Within ML-r2SCAN, C13H12N4O7 (P-1) is found to have an A^U of 5.2.
Within ML-r2SCAN, TiPt5 (Cmmm) is found to have a reflectance (λ = 450 nm) of 66.3 %.
Within ML-r2SCAN, Zn7Be7Sr2O16 (P6_3/mmc) is found to have a predicted dE_g/d ln V of -3.01 eV.
Within ML-r2SCAN, Au4LaSi (P6/mmm) is found to have an A^U of 0.96.